# ML estimates for possibly hypothetical materials (not calculations)

NpGaKS₃ (space group Cmcm)
functional: ML-r2SCAN+rVV10
hole mass: 1.6 m₀